Machine-learning estimates, not calculations

Q: What does ML-predicted HSE06 give for a nearest-neighbor pair of interstitial H and Ta replacing a La atom in rhombohedral LaAlO3?
A: The energy lowering upon pairing, Ta_La(+2) + H_i(+1) → Ta_La–H_i(+3) is 0.28 eV.

Q: What does ML-HSE06 give for the first-neighbour pair formed by an extra H atom between lattice sites and one O atom in place of a host Ge atom in SiGe, ordered as zinc blende (the real alloy is random)?
A: The binding energy at E_F = the valence band's top is 1.21 eV.

Task: estimate the ML-HSE06 result for Te occupying one Ge site directly beside Bi on the Ge sublattice in alpha-Ge.
Answer: binding energy for Bi_Ge(+1) + Te_Ge(+2) → Bi_Ge–Te_Ge(+3) -0.69 eV

Task: estimate the ML-predicted HSE06 result for La at a site normally held by Ga next to Mo at a site normally held by Ga in wurtzite GaN.
Answer: binding energy (positive if they attract) (between neutral defects) 0.24 eV

Task: estimate the surrogate HSE06 result for the nearest-neighbour pair of a vacant Hf site and substitutional La on the Zr site in HfZrO4 (Pc) (an ordered alloy).
Answer: binding energy associated with La_Zr(0) + v_Hf(0) → La_Zr–v_Hf(0) 1.36 eV

Q: What does ML-predicted HSE06 give for a nearest-neighbor pair of a Ni atom at an interstitial site and B at an Al site in α-Al2O3 (R-3c)?
A: The energy gain upon B_Al(+1) + Ni_i(+2) → B_Al–Ni_i(+3) is 1.07 eV.

Q: What does ML-predicted HSE06 give for the Si_N substitutional defect with one B atom in place of a host Al atom as its nearest neighbour in wurtzite AlN?
A: The binding energy (Fermi level at mid-gap) is 1.26 eV.

Q: What does ML-estimated HSE06 give for the Br_Si-O_C pair in 4H-SiC (P63mc)?
A: The binding energy with the Fermi level at mid-gap is 1.78 eV.

Q: What does surrogate HSE06 give for the Cl_As-F_As complex in zinc-blende GaAs (F-43m)?
A: The binding energy (positive if they attract) (between neutral defects) is 1.32 eV.

Task: estimate the ML-predicted HSE06 result for the Na_Hf substitutional defect with substitutional N on the O site as its nearest neighbour in HfO2 (Pca21).
Answer: pair binding energy at total charge +4 3.79 eV

Q: What does ML-estimated HSE06 give for a complex of P substituting for O and a Zr atom occupying a Mg site in periclase (MgO)?
A: The E_B (neutral) is 3.82 eV.

Q: What does estimated HSE06 give for the Cl interstitial paired with a single S vacancy at nearest-neighbour distance in 2H-MoS2 (P63/mmc)?
A: The binding energy in the neutral charge state is 2.13 eV.

Task: estimate the surrogate HSE06 result for the nearest-neighbour configuration of P occupying one Zn site and an interstitial Li atom in zinc-blende ZnS.
Answer: defect-pair binding energy for P_Zn(-1) + Li_i(+1) → P_Zn–Li_i(0) 1.15 eV

Task: estimate the estimated HSE06 result for a C_i interstitial beside substitutional Na on the Ga sublattice in β-Ga2O3 (C2/m).
Answer: fixed-charge binding energy for Na_Ga(-2) + C_i(+2) → Na_Ga–C_i(0) 2.33 eV

Task: estimate the surrogate HSE06 result for the Be_Zn-Cu_Zn pair in zinc-blende ZnSe.
Answer: binding energy (positive if they attract) (between neutral defects) 0.12 eV

Q: What does ML-HSE06 give for the Cd_La-Zr_La pair in hexagonal La2O3 (P-3m1)?
A: The stabilization energy of the pair in Cd_La(0) + Zr_La(+1) → Cd_La–Zr_La(+1) is 0.35 eV.